Predictions of a model fitted to DFT for real and hypothetical materials

[ML-r2SCAN] NaZnAlSe₃ (space group Cm): hydrostatic piezoelectric strain coefficient (magnitude) = 1.09 pC/N